Calculated results with some random noise added

Task: estimate the approximate HSE06 result for the Br interstitial [-1] in GaAs (zinc-blende).
Answer: rate-limiting migration barrier (in all three dimensions) 0.67 eV

Q: What does approximate r2SCAN give for the interstitial Zr atom in the +1 charge state in GaSb (space group F-43m) (zinc-blende, unpaired electrons: 3) (remark: If the spin changes on the way, to 1 unpaired electrons, the barrier in r2SCAN could be as low as 1.47 eV)?
A: The migration enthalpy (in all three dimensions) is 1.93 eV.